| Crystal | Space group | Theory | Abbe number Vd |
|---|---|---|---|
| Tl3K2UCl9 | P-3m1 | ML-r2SCAN+U shifted to the HSE06 gap | 32.3 |
| SrCu2F6 | C2/m | ML-r2SCAN+U shifted to the HSE06 gap | 61.8 |
| Tl2Ti(BO3)2 | R-3m | ML-r2SCAN+rVV10 shifted to the HSE06 gap | 18.4 |
| Aurivillius Bi2NbO5F | Pca2_1 | ML-r2SCAN shifted to the HSE06 gap | 22.7 |
| TlMgSbI6 | P312 | ML-r2SCAN+rVV10 shifted to the HSE06 gap | 6.7 |
| PbTi2O6 | Pm-3 | ML-r2SCAN shifted to the HSE06 gap | 11.5 |
| CrCo2SbH2O8 | Pmc2_1 | ML-r2SCAN+U shifted to the HSE06 gap | 13.9 |
| AlSBr7 | Pc | ML-r2SCAN+rVV10 shifted to the HSE06 gap | 8.6 |
| Cs6OBr4 | R-3c | ML-r2SCAN+rVV10 shifted to the HSE06 gap | 29.1 |
| K2YAcO4 | P2/m | ML-r2SCAN shifted to the HSE06 gap | 38.7 |
| BaAl3Fe3HgS11 | P21 | ML-r2SCAN shifted to the HSE06 gap | 6.8 |
| La2Al3AsBr2F12 | Ibam | ML-r2SCAN shifted to the HSE06 gap | 21.9 |
| C26H34Cl4NOPOs | P1 | ML-r2SCAN+rVV10 shifted to the HSE06 gap | 26.8 |
| K4HF3 | Pm-3m | ML-r2SCAN shifted to the HSE06 gap | 46.2 |
| Cs2K3Te5H15 | P-1 | ML-r2SCAN+rVV10 shifted to the HSE06 gap | 8.7 |
| Y2NpCr2SiO11 | C2/m | ML-r2SCAN shifted to the HSE06 gap | 14.7 |
| FeSCl4 | Pban | ML-r2SCAN+rVV10 shifted to the HSE06 gap | 18.0 |
| As2H2F3NO | P2_12_12_1 | ML-r2SCAN+rVV10 shifted to the HSE06 gap | 37.2 |
| YAcGeO5 | Pbca | ML-r2SCAN shifted to the HSE06 gap + spin-orbit coupling | 46.3 |
| Pb(PF6)F | P-1 | ML-r2SCAN+rVV10 shifted to the HSE06 gap | 63 |
| Cs8HBr3Cl4 | R-3m | ML-r2SCAN+rVV10 shifted to the HSE06 gap | 33.6 |
| FeV(PO4)2(OH)2 | P-1 | ML-r2SCAN+U shifted to the HSE06 gap | 9.8 |
| C9H10BrNO5S | P-1 | ML-r2SCAN+rVV10 shifted to the HSE06 gap | 20.2 |
| Sr3MnPtO6 | P-4m2 | ML-r2SCAN+U shifted to the HSE06 gap | 19.6 |